ML estimates for real and hypothetical materials.

ML-r²SCAN run on ScAsO3 (R3c) finished: predicted band gap = 4.04 eV
ML-r²SCAN run on triclinic Sc₄Pd₇Rh (P-1) finished: predicted band gap = 0.00 eV